Estimated by a model fitted to DFT

{"formula": "4H-SiC", "case": "Ge_C substitutional defect with the Bi_C substitutional defect as its nearest neighbour", "xc": "ML-estimated HSE06", "energy lowering upon pairing, Bi_C(+1) + Ge_C(+1) → Bi_C–Ge_C(+2) [eV]": -0.02}